## GeKNaSSe2 (#12)
ML-r2SCAN+rVV10 results
electron effective mass m*: 0.77 m₀

## glassy Nb6Se56Te38
ML-r2SCAN with HSE06's shift results
remark: a learned potential made the glass; this method failed a lab check
predicted optical band gap E_g from the Tauc plot: 0.80 eV

## AuZn (100) [Pm-3m]/Ca2Ge (001) [Pnma] Schottky contact
ML-r2SCAN+rVV10 with HSE06 band edges results
remark: this method failed a lab check
n-type Schottky barrier height: 0.66 eV

## As2Ca2Cd2InSe2 (#166), neutral vacancy on the Se sublattice (V_Se), Se-rich growth conditions
ML-r2SCAN meta-GGA results
defect formation enthalpy ΔH_f: 4.65 eV

## aluminium monoiodide (AlI) (#58)
ML-r2SCAN+rVV10 results
electron effective mass m*: 0.34 m₀

## (101)-oriented Hf2O2SSe surface (#4)
ML-r2SCAN meta-GGA results
energy of adsorption of CH3 (r²SCAN meta-GGA): 1.02 eV

## Ca2GeMg2Si (#99)
ML-HSE06 hybrid DFT results
predicted VBM–CBM gap: 0.38 eV

## CsAu2Bi2 (C2/m), Cs and Bi on each other's sites, charge: 0
ML-r2SCAN meta-GGA results
ΔE for site exchange of a nearby atom pair: 1.25 eV

## ML SnS2/Os (0001) interface
ML-r2SCAN+rVV10 results
W_ad (unrelaxed): 5.95 J/m²

## Hf2NbNi (#141)
ML-r2SCAN meta-GGA results
formation energy per atom: -0.15 eV atom⁻¹

## Mn5Ni6Si (#164), neutral vacancy on the Ni sublattice (V_Ni), Ni-rich growth conditions
ML-r2SCAN meta-GGA results
defect formation enthalpy ΔH_f: 1.34 eV

## GdSi on Ge(110)
ML-r2SCAN meta-GGA results
interfacial energy: -0.20 J/m²

## K2PbS4Th (#10)
ML-HSE06 hybrid DFT results
predicted VBM–CBM gap: 2.65 eV

## LaSc2Cu9 (R-3m)
ML-r2SCAN+rVV10 results
predicted VBM–CBM gap: 0.00 eV

## Ti0.8In0.2O1.9 in contact with 4H-SiC
ML-r2SCAN with hybrid band edges results
remark: a learned potential made the glass; this method failed a lab check
conduction band step from 4H-SiC to Ti0.8In0.2O1.9: -0.44 eV

## HfO2 (001) [P42/nmc]/BeF2 (10-11) [P3121] interface
ML-r2SCAN+rVV10 with HSE06 band edges results
valence band step from BeF2 to HfO2: 2.88 eV

## LiTe4YZn2 (#156)
ML-r2SCAN+rVV10 results
B_0: 40.1 GPa

## AgFSeSr (#129), neutral vacancy on the Sr sublattice (V_Sr), Sr-rich growth conditions
ML-r2SCAN meta-GGA results
defect formation enthalpy ΔH_f: 6.88 eV

## KSn2Ge3 (I41/a)
ML-r2SCAN meta-GGA results
predicted VBM–CBM gap: 0.00 eV

## BaO9Si3Th (#188), neutral vacancy on the Si sublattice (V_Si), Si-rich growth conditions
ML-r2SCAN meta-GGA results
defect formation enthalpy ΔH_f: 13.26 eV

## CdZnTe2 (100) [P-4m2] [zincblende (110)] on a BaSnO3 (110) [Pm-3m] substrate, fit 2
ML-r2SCAN+rVV10 results
remark: this method failed a lab check
interfacial work of separation: 0.87 J/m²

## (10-10)-oriented CuSb2Sc6 surface (#189)
ML-BEEF-vdW, on RPBE's structures results
ΔE_ads of O* (DFT, BEEF-vdW): -3.84 eV

## IrY4Zn3 (#229), neutral vacancy on the Y sublattice (V_Y), Y-rich growth conditions
ML-r2SCAN meta-GGA results
defect formation enthalpy ΔH_f: 2.15 eV

## Mn4NPSe (#107)
ML-r2SCAN meta-GGA results
predicted VBM–CBM gap: 0.16 eV